These calculated values have been blurred a little, so none is exact.

Approximate r2SCAN puts the valence band offset (GaAs less Ge) for the interface between the GaAs film and the Ge(001) substrate at -0.74 eV.
The approximate HSE06 value of the valence band offset (In0.5Ga0.5P less GaAs) for the In0.5Ga0.5P-on-GaAs(001) heterointerface is -0.16 eV.
System: the In0.25Ga0.75N-on-GaN(0001) heterointerface; functional: approximate r2SCAN; valence band offset (In0.25Ga0.75N less GaN): about 0.36 eV.
In approximate HSE06, the valence band offset (Si0.5Ge0.5 less Si) associated with the interface between the Si0.5Ge0.5 film and the Si(001) substrate (remark: the alloy is an ordered stand-in) is 0.31 eV.
For the valence band offset (Ge less Si) of the Ge-on-Si(110) heterointerface, approximate r2SCAN yields about 0.79 eV.
The table lists the approximate HSE06 valence band offset (GaP less Si) for the interface between the GaP film and the Si(001) substrate as -0.9 eV.
This section concerns the interface of Si0.5Ge0.5 on Si(001) (remark: the alloy is an ordered stand-in), whose valence band offset (Si0.5Ge0.5 less Si) in approximate HSE06 is 0.30 eV.
Question: For the interface of In0.5Al0.5P on In0.5Ga0.5P(001), what is the valence band offset (In0.5Al0.5P less In0.5Ga0.5P) in approximate r2SCAN? Answer: 0.0 eV.
